ML-r2SCAN meta-GGA gives the (111) surface of LaOCl in P4/nmm an ionization energy of 6.14 eV. ML-r2SCAN meta-GGA predicts that the (10-12) surface plane of LiSrBeO(BO3) in P31c has an ionization energy of 4.95 eV. ML-r²SCAN+rVV10 gives the (0001) surface plane of K4Sb2Te3Se in R-3m an ionization energy of 2.76 eV. ML-r²SCAN+rVV10 gives the (100) surface plane of C2H6CdO6 in P2_1/c an ionization energy of 6.95 eV. ML-r²SCAN+rVV10 gives the (111) surface of Fr2CdTe in Fm-3m an ionization energy of 2.85 eV. ML-r2SCAN meta-GGA predicts that the (11-22) surface plane of cesium scandium oxide CsScO2 in P6_3/mmc has an ionization energy of 2.96 eV. ML-r²SCAN+rVV10 gives the (100) surface of BiCe2S6 in C2/m an ionization energy of 5.88 eV. ML-r²SCAN+rVV10 gives the (10-14) surface of NaNO3 in R-3c an ionization energy of 6.71 eV. ML-r2SCAN meta-GGA predicts that the (10-10) surface plane of LiSrAsO4 in P6_1 has an ionization energy of 5.92 eV. ML-r2SCAN meta-GGA predicts that the (10-10) surface plane of yttrium oxide Y2O3 in P6_3/m has an ionization energy of 5.27 eV. ML-r2SCAN meta-GGA gives the (120) surface of TiP2O7 in Pca21 an ionization energy of 8.52 eV. ML-r2SCAN meta-GGA predicts that the (100) surface plane of magnesium hafnium oxide MgHfO3 in Pnma has an ionization energy of 6.70 eV. ML-r2SCAN meta-GGA predicts that the (22-1) surface plane of gadolinium gold oxide GdAu3O6 in C2/c has an ionization energy of 6.30 eV. ML-r2SCAN meta-GGA gives the (100) surface plane of MgSbO4 in C2/c an ionization energy of 7.08 eV. ML-r2SCAN meta-GGA gives the (010) surface plane of potassium calcium aluminum selenide KCa2AlSe4 in Pmn2_1 an ionization energy of 4.67 eV. ML-r2SCAN meta-GGA gives the (10-10) surface plane of titanium oxide TiO2 in P-3m1 an ionization energy of 8.13 eV.